compound & system & theory & remark & formation energy with Fermi level at valence band top (charge 0) [eV] \\
\hline
gamma-GeSe4Sr2 & point defect As_Ge, at the defect's most favorable μ limit & ML-r2SCAN+rVV10 with HSE06 band edges & further charges may be stable & 1.3 \\